A machine-learned model estimated all of the following values to approximate the stated functional; they are not calculations or measurements. Some random noise has been added.

For one Li atom in an interstitial position with Sc at an interstitial site as its nearest neighbour in GaAs, the estimated HSE06 neutral-pair binding energy is about 0.3 eV.
Estimated segregation energy (negative when the best interface site is more stable than a site inside the semiconductor) for the N interstitial at the junction of Y and Si(111) (remark: an idealized interface) (estimated r2SCAN): -2.9 eV.
In the case of a complex of an interstitial Zn atom and the vanadium-on-Ga substitution at nearest-neighbour separation in crystalline InGaZnO4, with Ga and Zn ordered in rows, the defect-pair binding energy (all species neutral, positive for attraction) from estimated HSE06 is about -0.6 eV.
Going by estimated r2SCAN, the segregation energy for an interface between amorphous HfO1.22N0.52 and SiGe(001) containing a single Ga atom replacing Si (remark: an idealized interface; a learned potential made the glass) should be about -0.9 eV.
For a single Co interstitial sitting between the amorphous ZrO1.71N0.19 film and the SiGe3(001) surface (remark: an idealized interface; a learned potential made the glass), we find the estimated r2SCAN segregation energy to be -0.4 eV.
For a defect pair in InP with Se at a site normally held by P next to Ba occupying one In site, we find the estimated HSE06 complex binding energy (sum of the two neutral formation energies minus that of the neutral pair) to be 2.3 eV.
With the estimated r2SCAN functional, the dopant segregation energy (best interface site relative to the semiconductor interior, negative if the interface is preferred) for amorphous La0.6Sc0.4O1.5 on SiGe(001) with Sc at an interstitial site at the interface (remark: an idealized interface; a learned potential made the glass) works out to -2.54 eV.
Question: For an extra Cu atom between lattice sites immediately neighbouring one Au atom in place of a host Si atom in SiGe, what is the defect-pair binding energy (all species neutral, positive for attraction) in estimated HSE06? Answer: 1.3 eV.
Going by estimated HSE06, the defect-pair binding energy for the Pt_Ge substitutional defect with the Sn_Ge substitutional defect as its nearest neighbour in Ge (Fd-3m) (remark: all defects neutral) should be 0.4 eV.
